# Predictions of a model fitted to DFT for materials that may not exist (not first-principles results)

compound, symmetry, method, remark, result
"a-As–Se–S (9 at.% As, 35 at.% Se and 56 at.% S)", -, ML-r²SCAN+rVV10, a learned potential made the glass, mean coordination number ⟨r⟩ 2.1
V3Ni4Pt3Rh5, #65, ML-r²SCAN, -, volume per atom 13.0 A^3/atom